Surrogate-model predictions

Q: What does ML-r2SCAN+rVV10 give for Pm-3m HoMg(100) deposited on Fm-3m PrH2(111)?
A: The work of separation is 1.6 J/m^2.

Q: What does ML-r2SCAN+rVV10 give for P-3m1 TiTe2(0001) deposited on R-3m Y2C(0001)?
A: The work of separation is 2.5 J/m^2.

Task: estimate the ML-r2SCAN+rVV10 result for Pm-3m PrHg(110) on Pnma IrGe(001).
Answer: work of separation 2.6 J/m^2

Task: estimate the ML-r2SCAN+rVV10 result for P63/mmc Ti2AlC(0001) deposited on P-421c Pd4S(001).
Answer: work of separation 5.2 J/m^2

Q: What does ML-r2SCAN+rVV10 give for I41md NbP(001) deposited on P63mc ZnO(10-10) (remark: this method failed a lab check: work of separation)?
A: The work of separation is 2.5 J/m^2.

Task: estimate the ML-r2SCAN+rVV10 result for Im-3m Na(110) deposited on Pnma Sr3GeO(100) (remark: this method failed a lab check: work of separation).
Answer: work of separation 0.4 J/m^2

Task: estimate the ML-r2SCAN+rVV10 result for Al(001) bonded to β-NaFeO2-structured LiGaO2(010) (remark: this method failed a lab check: a work of adhesion's change between two substrates).
Answer: work of separation 1.7 J/m^2

Task: estimate the ML-r2SCAN+rVV10 result for Pm-3m ScRh3(110) deposited on I-42d CuGaS2(103) (remark: this method failed a lab check: work of separation).
Answer: work of separation 2.5 J/m^2